Rough figures, taken from calculations and perturbed at random

We ran approximate r2SCAN meta-GGA on diffusion of interstitial fluorine in ordered crystalline InGaZnO<sub>4</sub> (-1 charge state) and found that its [0 1 0] migration barrier is 1.28 eV. When diffusion of interstitial zinc in AlAs (+2 charge state) is calculated with approximate HSE06 hybrid DFT, the migration barrier in all three dimensions is 1.11 eV. When diffusion of interstitial beryllium in rutile GeO<sub>2</sub> (+2 charge state) is calculated with approximate r2SCAN meta-GGA, the [0 0 1] migration barrier is 0.56 eV. We ran approximate r2SCAN meta-GGA on diffusion of interstitial titanium in monoclinic ZrO<sub>2</sub> (+2 charge state) (remark: If the spin changes on the way, to 2 unpaired electrons, the barrier in HSE06 could be as low as 2.35 eV) and found that its [1 0 1] migration barrier is 3.09 eV.